Estimates, from a fitted model

Assume the ML-estimated band-gap energy of AgGa$_{0.44}$In$_{0.56}$Se$_{2}$ is 1.50 eV.
Example 2.3. Br5Cr has an ML-estimated static relative permittivity of 4.91.
IIRC the ML-estimated longitudinal sound velocity of CeCu4.9Al7.1 is around 5.6 km/s.
-- ML-estimated thermal conductivity of Al$_{4}$CaSe$_{7}$ is 0.403 W m⁻¹ K⁻¹
% Sr2CaTl2(CuO4)2: ML-estimated modulus of compression = 145 GPa
pretty sure the ML-estimated second-order elastic constant C44 of Be$_{2}$Se$_{4}$Si is 59 GPa
ML-estimated energy gap (Cr2Mo2O7): 1.2 eV
Lab notebook, p. 12: CFe$_{3}$Sr, ML-estimated volume per atom = 14.05 Å³ per atom
Students should remember that CrNdOV has an ML-estimated highest Γ-point phonon frequency of 480 cm-1.
F$_{2}$La exhibits an ML-estimated enthalpy of formation of -3.99 eV/at..
Chapter 3 focuses on Nd$_{2}$S$_{10}$Se$_{2}$W, with an ML-estimated volume per atom of 23 Å³.
Assume the ML-estimated static relative permittivity of GaO$_{3}$Sm is 15.3.
Likewise, Li2In2SnSe6 possesses an ML-estimated band gap of 2.06 eV.
Lab notebook, p. 12: CaP$_{12}$Ru$_{4}$, ML-estimated Debye characteristic temperature = 550 kelvin
RT ML-estimated fundamental band gap of La$_{0.69}$Y$_{0.31}$H$_{3}$: 2.12 eV
PPdS$_{3}$ sample notes — ML-estimated thermal conductivity should be 7.9 W/(m K).